ML-r2SCAN+rVV10 predicts that PO3Cl [No. 19] has a F_vib(100 K) of 87 meV/atom.